A fitted model's guesses for materials that may not exist (not first-principles results)

When BaBi₂FeS₅ (space group I4/mcm) is calculated with ML-r2SCAN+U (remark: without LO-TO splitting), the highest phonon wavenumber at q = 0 (without LO–TO splitting) is 346 cm⁻¹.

When melt-quenched amorphous phosphorus strontium oxynitride (P₀.₇₆Sr₀.₂₄O₁.₂₅₄N₀.₅₉) is calculated with ML-r2SCAN+rVV10 (remark: a learned potential made the glass), the modulus of elasticity in tension is 71 GPa.

We ran ML-r2SCAN+rVV10 on the (11-20) face of GeP₂S₆ (space group R3) and found that its ionisation energy is 6.21 eV.

We ran ML-r²SCAN on the (Ga_Ru + Ru_Ga) defect complex in GaRuBe₄ (space group P2₁/c) (charge: 0) and found that its ΔE for site exchange of a nearby atom pair is 1.33 eV.

When ordered K₂.₅Na₁.₅Al₃SbTe₈ (space group P4/mcc) is calculated with ML-HSE06, the clamped-ion dielectric permittivity ε(∞) is 6.59.

We ran ML-r²SCAN on the (111) surface of TiW2O6 (space group Pbcn) and found that its ionisation energy is 4.81 eV.

We ran ML-r2SCAN+rVV10 on Cu₅Sn₂Bi₃N₂ (space group Pc) and found that its predicted band gap Eg is 0.00 eV.

When a neutral N-site vacancy in InTi₅N₃ (space group C2/m) (N-rich limit) is calculated with ML-r²SCAN, the formation energy E_f is 4.08 eV.

We ran ML-r²SCAN on GaMg on amorphous HfO2 (remark: a learned potential made the glass) and found that its unrelaxed work of adhesion is 1.92 J m-2.

We ran ML-r²SCAN on Sr3Ru2Ga9 (space group Fmm2) and found that its predicted band gap Eg is 0.00 eV.

When MnSe (space group Fm-3m) is calculated with ML-r2SCAN and HSE06, the static εr is 24.0.

When the Ca₅Sb₃–β-Ga₂O₃(-201) interface is calculated with ML-r2SCAN with HSE06 band edges (remark: this method failed a lab check), the electron Schottky barrier is -0.20 eV.